Machine-learning estimates, not calculations

crystal, symmetry, system, theory, remark, result
hexagonal La2O3, -, F on O's site next to interstitial Cr, ML-HSE06, shallow levels aren't counted, ε(0/-1) above the valence band maximum 4.76 eV
monoclinic ZrO2, -, nearest-neighbor pair of interstitial fluorine and boron on the zirconium site, ML-predicted HSE06, -, binding energy for E_F pinned at the host's own trapped hole's level 0.61 eV
diamond-cubic Ge, Fd-3m, Bi substituting for Ge as a nearest neighbour of a vacancy left by a missing Ge atom, ML-estimated HSE06, -, equilibrium binding energy at mid-gap 1.48 eV
HfZrO4, Pc, "single N interstitial and the La_Zr substitutional defect on neighbouring sites, an ordered alloy", surrogate HSE06, -, pair binding energy (La_Zr(-1) + N_i(-1) → La_Zr–N_i(-2)) 0.18 eV
4H-silicon carbide, -, defect pair of P incorporated on the Si sublattice and the vanadium interstitial, ML-hybrid DFT (HSE06), -, "pairing energy (Fermi level at the valence band maximum, positive if bound) -1.43 eV"
α-BeO, -, single N interstitial directly beside interstitial Cl, surrogate HSE06, shallow levels aren't counted, E(+3/+2) − E_VBM 0.1 eV
α-quartz SiO2, -, 1NN complex of substitutional Te on the O site with a single Sn atom replacing Si, surrogate HSE06, -, binding energy (positive if they attract) (Sn_Si(-1) + Te_O(-1) → Sn_Si–Te_O(-2)) 0.96 eV
Si, Fd-3m, "Si-site Pd with an adjacent Si vacancy in charge state 0, diamond-cubic", ML-predicted HSE06, -, hopping barrier for long-range diffusion 1.28 eV
m-HfO2, -, nearest-neighbour pair of C substituting for Hf and H at an interstitial site, ML-estimated HSE06, shallow levels aren't counted, -3/-5 ionization level above the VBM 5.44 eV
cubic In2O3, -, C on In's site next to Te on O's site, surrogate HSE06, -, binding energy (positive if they attract) (C_In(+1) + Te_O(+4) → C_In–Te_O(+5)) 1.52 eV
bulk 2H-WSe2, -, complex of silver in place of one tungsten atom and iodine substituting for selenium, surrogate HSE06, -, binding energy with the Fermi level at the valence band's top 0.27 eV
α-Al2O3, R-3c, N occupying one O site in the first coordination shell of the C interstitial, ML-HSE06, shallow levels aren't counted, 0/-1 level relative to the VBM 4.9 eV
wurtzite AlN, P63mc, substitutional Mg on the Al site adjacent to interstitial O, surrogate HSE06, shallow levels aren't counted, +1/0 level below the conduction band minimum 5.18 eV
zinc-blende AlAs, F-43m, nearest-neighbour pair of Be at an interstitial site and a single Al interstitial, estimated HSE06, -, binding energy for all-neutral constituents 0.78 eV
"crystalline InGaZnO4, with Ga and Zn ordered in rows", -, La_In substitution next to W substituting for Ga, ML-predicted HSE06, -, binding energy for E_F pinned at mid-gap 0.12 eV
β-Ga2O3, -, complex of C substituting for O and Ge replacing a Ga atom, ML-HSE06, -, binding energy (positive if they attract) (Fermi level at the host's own trapped hole's level) -1.34 eV